Predictions of a model fitted to DFT.

We ran ML-r2SCAN+rVV10 on AcBi3Se6 in P21/m and found that its elastic constant C11 is 61 GPa.

We ran ML-r²SCAN on Ag15As2P3Se19 in Amm2 and found that its elastic constant C11 is 63 GPa.

When In6BiS5 in C2/m is calculated with ML-r²SCAN, the elastic constant C11 is 84 GPa.

We ran ML-r²SCAN on La14MgIn in P4/mmm and found that its elastic constant C11 is 45 GPa.

When PtTmTaO6 in I-4 is calculated with ML-r2SCAN+U, the elastic constant C11 is 344 GPa.

We ran ML-r²SCAN on Ti8Zn3 in C2/m and found that its elastic constant C11 is 174 GPa.

We ran ML-r²SCAN on ZnYGaO4 in Imma and found that its elastic constant C11 is 257 GPa.

We ran ML-r2SCAN+rVV10 on CsH24C31NO9 in P-1 and found that its elastic constant C11 is 20 GPa.

When calcium ferrite-type SrSm2O4 is calculated with ML-r²SCAN, the elastic constant C11 is 182 GPa.

We ran ML-r2SCAN+U on Sr2La2ZnSiO8 in C2/m and found that its elastic constant C11 is 200 GPa.

We ran ML-r²SCAN on La8CuAu2 in C2/m and found that its elastic constant C11 is 55 GPa.

We ran ML-r²SCAN on Sr2Mg2Zn3Ag6P8 in R-3m and found that its elastic constant C11 is 131 GPa.

When Ba2YRhO6 in Fm-3m is calculated with ML-r²SCAN, the elastic constant C11 is 289 GPa.

When Y5Zr3S8 in R-3m is calculated with ML-r²SCAN, the elastic constant C11 is 173 GPa.

When VPd6Au2 in Fmmm is calculated with ML-r²SCAN, the elastic constant C11 is 230 GPa.

We ran ML-r²SCAN on Ca4Ag3Sn in R-3m and found that its elastic constant C11 is 74 GPa.

We ran ML-r2SCAN+rVV10 on HfTeSe in P3m1 and found that its elastic constant C11 is 102 GPa.

When Cu2GeB2O6 in P21/c is calculated with ML-r2SCAN+U, the elastic constant C11 is 139 GPa.

We ran ML-r²SCAN on VTiMnGa in F-43m and found that its elastic constant C11 is 153 GPa.

We ran ML-r²SCAN on NiPdY in P4/nmm and found that its elastic constant C11 is 151 GPa.

We ran ML-r2SCAN+rVV10 on AcYSe3 in P21/m and found that its elastic constant C11 is 93 GPa.

When LaMgGe in Pnma is calculated with ML-r²SCAN, the elastic constant C11 is 105 GPa.

When Ra2SiSe3S in P21/m is calculated with ML-r2SCAN+rVV10, the elastic constant C11 is 54 GPa.

We ran ML-r2SCAN+rVV10 on Ag2InSiNSe3 in Cm and found that its elastic constant C11 is 98 GPa.